{"compound": "HfTiO4", "space_group": "I41md", "method": "ML-r2SCAN meta-GGA", "Poisson ratio": 0.296}
{"compound": "rhombohedral MgTiO3(10-14)/rhombohedral RbLaO2(10-14) interface", "method": "ML-r²SCAN+rVV10", "shortest distance across [Å]": 1.93}
{"compound": "Ca3Pd2P4", "space_group": "C2/m", "method": "ML-r²SCAN+rVV10", "interband ε2 (1 eV)": 6.5}
{"compound": "Ca2LaSc", "space_group": "P4mm", "method": "ML-r2SCAN meta-GGA", "interband ε2 (0.75 eV)": 54}
{"compound": "Cu2NiIn", "space_group": "F-43m", "method": "ML-HSE06 hybrid DFT", "magnetic moment [μB/atom]": 0.000}
{"compound": "InGaCr2O8", "space_group": "P-3m1", "method": "ML-r²SCAN+U", "electron mass (along c) [m_e]": 11.2}
{"compound": "Na3Ga4Cu24AuSe32", "space_group": "Im-3", "method": "ML-r²SCAN+U", "lead of parallel spins over the best other order [meV per magnetic atom]": -1}
{"compound": "AgCdBeBS4", "space_group": "I-4", "method": "ML-r²SCAN+rVV10 shifted to the HSE06 gap", "Abbe number": 17.7}